Machine-learning estimates, not calculations

formula & theory & remark & ideal work of separation (W_sep) [J/m^2] \\
\hline
tetragonal Sr4P2O(001)/cubic Rb2PtCl6(100) junction & ML-predicted r2SCAN+rVV10 & - & 0.5 \\
hexagonal Co(10-10)/orthorhombic BaCO3(001) junction & ML-predicted r2SCAN+rVV10 & this method failed a lab check: work of separation & 0.45 \\